{"compound": "CdZnTe₂(100) (P4̄m2) [zincblende (110)] on top of MgTe₂O₅(010) (Pbcn)", "method": "ML-r2SCAN+rVV10 with HSE06 band edges", "valence band step from the substrate to the film [eV]": 1.29}
{"compound": "ZrO₂(100) (P4₂/nmc) on top of B₂O₃(011̄1) (P3₁21)", "method": "ML-r2SCAN+rVV10 with HSE06 band edges", "valence band step from the substrate to the film [eV]": 0.80}
{"compound": "F-43m TiPtGe(110) on Fm-3m CaSe(100)", "method": "ML-r2SCAN+rVV10 with HSE06 band edges", "valence band step from the substrate to the film [eV]": 1.59}
{"compound": "LaLuO₃(100) (Pnma) on top of Y₃Al₅O₁₂(100) (Ia3̄d)", "method": "ML-r2SCAN+rVV10 with HSE06 band edges", "valence band step from the substrate to the film [eV]": 0.71}
{"compound": "SrSe(100) (Fm3̄m) on top of MgRh₂O₄(110) (Fd3̄m), lattice match 2", "method": "ML-r2SCAN+rVV10 with HSE06 band edges", "valence band step from the substrate to the film [eV]": 0.31}
{"compound": "Zn₂SnO₄(101) (Imma) [spinel (111)] on top of BiVO₄(010) (C2/c)", "method": "ML-r2SCAN+rVV10 with HSE06 band edges", "valence band step from the substrate to the film [eV]": 0.74}
{"compound": "C2/m AlNbO4(001) on I4/m Ba2CaWO6(112)", "method": "ML-r2SCAN+rVV10 with HSE06 band edges", "valence band step from the substrate to the film [eV]": -0.41}
{"compound": "InP(111)B (F4̄3m) on top of Ta₂O₅(111) (C2/c)", "method": "ML-r2SCAN+rVV10 with HSE06 band edges", "valence band step from the substrate to the film [eV]": 3.00}
{"compound": "P42/mnm TiO2(100) on I-42d AgAlTe2(110)", "method": "ML-r2SCAN+rVV10 with HSE06 band edges", "valence band step from the substrate to the film [eV]": -2.76}
{"compound": "Fddd Sc2Te3(001) on Fm-3m CaSe(100)", "method": "ML-r2SCAN+rVV10 with HSE06 band edges", "valence band step from the substrate to the film [eV]": 1.33}
{"compound": "P-3m1 MgO2H2(0001) on P63/mmc MoS2(0001)", "method": "ML-r2SCAN+rVV10 with HSE06 band edges", "valence band step from the substrate to the film [eV]": -0.14}
{"compound": "ThOSe(001) (P4/nmm) on top of Ag₂BaS₂(0001) (P3̄m1)", "method": "ML-r2SCAN+rVV10 with HSE06 band edges", "valence band step from the substrate to the film [eV]": -0.69}
{"compound": "BaSnO₃(100) (Pm3̄m) on top of GeTe(110) (Fm3̄m)", "method": "ML-r2SCAN+rVV10 with HSE06 band edges", "valence band step from the substrate to the film [eV]": -3.02}
{"compound": "SrTiO₃(100) (Pm3̄m) on top of InP(100) (F4̄3m)", "method": "ML-r2SCAN+rVV10 with HSE06 band edges", "valence band step from the substrate to the film [eV]": -1.97}
{"compound": "BaO(100) (Fm3̄m) on top of CuI(100) (F4̄3m)", "method": "ML-r2SCAN+rVV10 with HSE06 band edges", "valence band step from the substrate to the film [eV]": -0.85}
{"compound": "MgGeAs₂(001) (I4̄2d) on top of CdCN₂(112̄0) (R3̄m)", "method": "ML-r2SCAN+rVV10 with HSE06 band edges", "valence band step from the substrate to the film [eV]": 1.20}